Ba3WO6 (P4/mnc) was studied in ML-HSE06 hybrid DFT, where its Δn equals 0.020.